formula  symmetry  system  method  remark  (−/0) thermodynamic transition level below the conduction band edge [eV]
tetragonal Ag2BeSiSe4  I-4, No. 82  Ni at the Be position  ML-r²SCAN with HSE06 band edges  further charges may be stable  0.71
tetragonal MgGeSb2  I-42d, No. 122  antisite Ge on the Sb sublattice  ML-r²SCAN with HSE06 band edges  further charges may be stable  0.86
GaAlF6  P312  Al on F's site  ML-HSE06 hybrid DFT  further charges may be stable  1.64
cubic TbPtSb  F-43m, No. 216  Te at the Sb position  ML-HSE06 hybrid DFT  further charges may be stable; 4f levels left out  0.01
orthorhombic Zr3Mn2Cu4O15  Fdd2, No. 43  interstitial O  ML-r²SCAN with HSE06 band edges  further charges may be stable  0.84
orthorhombic BaScAgSe3  Cmcm, No. 63  Fe at the Sc position  ML-DD-RSH-CAM  further charges may be stable  1.37
tetragonal NaInS2  I-42d, No. 122  Pt at the In position  ML-r²SCAN with HSE06 band edges  further charges may be stable  1.29
tetragonal AgZn2VS4  I-42m, No. 121  Li at the Zn position  ML-r²SCAN with HSE06 band edges  further charges may be stable  1.67
Ca3P4  Fdd2  Mo on P's site  ML-DD-RSH-CAM  further charges may be stable  0.35
cubic Y3ScO6  Ia-3, No. 206  antisite Y on the Sc sublattice  ML-DD-RSH-CAM  further charges may be stable  0.56
orthorhombic Ga5As3Se3  Pmm2, No. 25  Se vacancy  ML-HSE06 hybrid DFT  further charges may be stable  0.38
Sb2S3  P-1  interstitial H  ML-r²SCAN+rVV10 with HSE06 band edges  further charges may be stable  0.82